Output of a DFT surrogate for real and hypothetical materials

Ag$_{2}$FeP$_{2}$O$_{7}$ in C2/c
functional: ML-DFT (r2SCAN)
transverse elastic wave velocity v$_{t}$: 2.26 km/s

BaLu$_{4}$Cu$_{2}$NiO$_{10}$ in P1, calculated at 300 K
functional: ML-r2SCAN+U
median mean free path of heat carriers: 33.4 nm

Y$_{3}$Ti$_{5}$Si$_{4}$P$_{3}$RhAu$_{2}$ in P-62m
functional: ML-DFT (r2SCAN)
v$_{l}$: 5.81 km/s

Tb$_{3}$NiGaS$_{7}$ in C2, calculated at 300 K
functional: ML-DFT (r2SCAN)
constant-volume volumetric heat capacity ρc_v: 1.81 MJ/(m³ K)

tetragonal AuCsBr2Cl in I4/mmm
functional: ML-r2SCAN+rVV10 shifted to the HSE06 gap
direct-transition absorption coefficient α(589 nm): 38.9 per μm

tetragonal Pt2RhSc in P4/mmm
functional: ML-DFT (r2SCAN)
Im ε$_{inter}$ at ħω = 0.75 eV: 36.4

hexagonal Pt3SmO8 in P63mc
functional: ML-DFT (r2SCAN)
Im ε$_{inter}$ at ħω = 1.25 eV: 1.53

Ni5InSb4O15 in C2/m
functional: ML-DFT (r2SCAN)
DOS at E$_{F}$: 0.081 per eV per atom

Rb$_{8}$PuS$_{6}$ in R-3
functional: ML-DFT (r2SCAN)
m$_{h}$* (ab plane): 11.2 m_0

Ag$_{3}$SbS$_{4}$ in Pmn2$_{1}$, S$_{\mathrm{Sb}}$ center
functional: ML-r2SCAN with HSE06 band edges
remark: further charges may be stable
transition level ε(+1/0) measured down from the CBM: 0.58 eV

CaAu$_{2}$Zn$_{9}$ in I4$_{1}$/amd
functional: ML-DFT (r2SCAN)
550 nm reflectance: 68.0 %

Ba$_{2}$Al$_{6}$O$_{11}$ in Pnnm
functional: ML-r2SCAN+rVV10
modulus of elasticity in tension: 177 GPa

Sr$_{14}$Bi$_{21}$Pt$_{29}$Pb$_{7}$ in C2/m
functional: ML-DFT (r2SCAN)
optical absorption per unit volume of a small spherical particle in water between 700 and 1350 nm: 5.55 μm²/μm³

rhombohedral GST-427
functional: ML-r2SCAN+rVV10
ρ: 6.24 g cm⁻³

SrCu$_{2}$F$_{6}$ in P-31m, calculated at 300 K
functional: ML-r2SCAN+U
phonon thermal conductivity: 2.66 W m⁻¹ K⁻¹

YWO$_{4}$ in Cmcm
functional: ML-DFT (r2SCAN)
bulk modulus B: 150 GPa

B9Rh2W3Au in Cmce
functional: ML-DFT (r2SCAN)
spectral extent of optical hyperbolicity: 0.000 eV

C22H24Ca2N10O12S2 in P-1
functional: ML-r2SCAN+rVV10
splitting of the top two valence bands: 0.046 eV

Bi6ZnO4(PO4)4 in P1
functional: ML-DFT (r2SCAN)
energy difference between the first and second conduction bands: 0.24 eV

V2O5 in I-42m
functional: ML-DFT (PBEsol)
n: 2.40

RhGeBi in F-43m
functional: ML-DFT (r2SCAN)
CIE L*: 80.4

Au8Ge in I4/mmm
functional: ML-DFT (r2SCAN)
elastic tensor component C$_{44}$: 17.2 GPa

Rb$_{4}$Ta$_{3}$UO$_{12}$ in Im-3m
functional: ML-r2SCAN shifted to the HSE06 gap
RI (long-wavelength limit): 2.07

Ba2SrAl2P4 in C2/m, at 300 K
functional: ML-r2SCAN+rVV10
median v$_{g}$ (heat carriers): 2.37 km/s